Neural-network predictions for known or invented materials (not simulated directly).

ML-r2SCAN run on Ba2Ir3AsO12 (C2) finished: hole mass = 6.9 m_e